Rough figures, taken from calculations and perturbed at random

1. HfSiO4 (I41/amd), one Ti atom in place of a host Hf atom and B occupying one Si site on neighbouring sites: approximate HSE06 E(-1/-2) − E_VBM 4.85 eV
2. β-Si3N4, Hf on Si's site next to a vacancy of N: approximate HSE06 -1/-2 level, VBM-referenced 4.59 eV
3. alpha-Al2O3 (R-3c), Y at a site normally held by Al in the first coordination shell of substitutional N on the O site: approximate HSE06 transition level above valence band (+1/0) 1.86 eV
4. wurtzite AlN (P63mc), Ga in place of one Al atom next to the Al vacancy: approximate HSE06 (remark: Ga_Al–v_Al can rearrange into a lower defect) energy of the -2/-3 transition above the valence band top 2.59 eV
5. monoclinic ZrO2, Nb on the Zr sublattice directly beside Si at a site normally held by Zr: approximate HSE06 (remark: some electrons of Nb_Zr–Si_Zr(-2) may be the host's own) -2/-3 charge-state transition energy above the VBM 5.28 eV
6. cubic BN, 1NN complex of a vacant B site with Mg substituting for B: approximate HSE06 (remark: Mg_B–v_B(0) can rearrange into a lower defect; Mg_B–v_B can rearrange into a lower defect) E(0/-1) − E_VBM 1.56 eV
7. zinc-blende InP (F-43m), Si_In-V_In pair: approximate HSE06 (remark: Si_In–v_In(+1) can rearrange into a lower defect; the host may rearrange around Si_In–v_In(+1); Si_In–v_In can rearrange into a lower defect) transition level above valence band (+1/0) 0.65 eV
8. HfZrO4 (Pc), complex of a Mg_Hf substitution and a missing oxygen atom, an ordered alloy: approximate HSE06 E(-1/-2) − E_VBM 5.6 eV